{"formula": "AcSr4Ge5O15", "sg": "C2/m, no. 12", "xc": "ML-r2SCAN+U", "estimated band gap [eV]": 0.00}
{"formula": "Ca-In-Ga compound Ca6In2Ga", "sg": "I2_12_12_1, no. 24", "xc": "ML-r2SCAN+rVV10", "bulk modulus [GPa]": 29.6}